formula; method; valence offset (film less substrate) [eV]
P-3c1 Mg4Nb2O9 (0001)/I41/a hafnium germanate (001) interface; ML-r²SCAN+rVV10 with HSE06 band edges; 1.61